# A fitted model's guesses for possibly hypothetical materials (not simulated directly)

We ran ML-PBE0 on LuZn2Ir2F15 (R3c) and found that its predicted band gap is 3.17 eV.

When Sc2Mg3HS6F (No. 10) (temperature: 300) is calculated with ML-DFT (r2SCAN), the lattice contribution to the thermal conductivity at 300 K (directional average, single isotope per element, r2SCAN + BTE) is 4.1 W/(m K).

When amorphous Ge23Sb19Te58 is calculated with ML-r2SCAN with HSE06's shift (remark: a learned potential made the glass; this method failed a lab check), the predicted Tauc optical gap is 0.56 eV.

We ran ML-r2SCAN+D3 on amorphous Se38Sb30Si24Ge8 (remark: a learned potential made the glass) and found that its E_form is -0.11 eV per atom.

We ran ML-r2SCAN+rVV10 with HSE06 band edges on a sodium vacancy defect in NaScGe2S6 (No. 15) (in the growth that favours it most) (remark: further charges may be stable) and found that its formation energy ΔEf with the Fermi level at the center of the bandgap is 0.40 eV.

When N migration by the vacancy mechanism in GaN (F-43m) (charge: -3, path: the easiest) is calculated with ML-r2SCAN on a learned potential's paths, the migration energy ΔEm is 2.93 eV.

When RbP3O8 (No. 11) is calculated with ML-DFT (r2SCAN), the G is 16.7 GPa.

We ran ML-DFT (r2SCAN) on the (1 1 0) Ga2Hf2O7 surface (No. 87) and found that its ionisation energy is 7.10 eV.

When V2Cu3NiPoO11 (No. 14) is calculated with ML-r2SCAN+U, the predicted band gap is 1.58 eV.

We ran ML-DFT (r2SCAN) on Ce and Re on each other's sites in Ce2ReO5 (P4/n) (charge: 0) and found that its energy cost of swapping two nearby atoms is 5.13 eV.

We ran ML-r2SCAN+rVV10 on a two-layer InSnS3 slab (remark: this method failed a lab check) and found that its energy per unit area required to separate the layers is 0.297 J/m^2.

We ran ML-DFT (r2SCAN) on Sr at infinite dilution in Sc (No. 194) and found that its solution energy referenced to the solute's elemental chemical potential is 1.59 eV.

When the interchange of one Li atom and one V atom in Li3VSe4 (No. 215) (charge: 0) is calculated with ML-r2SCAN+rVV10, the energy cost of swapping two nearby atoms is 2.50 eV.

We ran ML-r2SCAN and r2SCAN+rVV10 on Mg2Ga2PN5 (No. 36) and found that its electronic dielectric constant is 4.63.

We ran ML-DFT-PBEsol on DyRh3Ga2 (P6/mmm) and found that its bulk resistivity at room temperature is 21.8 μΩ-cm.

We ran ML-r2SCAN with HSE06 band edges on carbon replacing arsenic in Sr3ScAs3 (No. 62) (in the growth that favours it most) (remark: further charges may be stable) and found that its formation energy ΔEf with the Fermi level at the center of the bandgap is 2.13 eV.

When the (1 1 0) Ge2SeO6 surface (No. 60) is calculated with ML-r2SCAN+U, the ionisation energy is 7.56 eV.

When the (0 1 0) GaRu4SbO12 surface (No. 71) is calculated with ML-DFT (r2SCAN), the surface energy σ is 1.19 J/m^2.

We ran ML-DFT (r2SCAN) on SrTaVO6 (P21/c) and found that its predicted band gap is 3.27 eV.

We ran ML-r2SCAN+rVV10 on TaP4S4Cl5 (No. 2) (at 300 K) and found that its isotopically pure lattice thermal conductivity is 0.93 W/(m K).

When CrZr5N6 (No. 12) is calculated with ML-DFT (r2SCAN), the G is 155 GPa.

We ran ML-DFT (r2SCAN) on the crystalline IrZr/a-Al2O3 interface (remark: a learned potential made the glass; this method failed a lab check) and found that its effective work function is 3.84 eV.

When Ag6CuS4 (No. 5) is calculated with ML-hybrid DFT (HSE06), the predicted band gap is 0.00 eV.

When PdGe3O8 (No. 65) is calculated with ML-hybrid DFT (HSE06), the predicted band gap is 2.65 eV.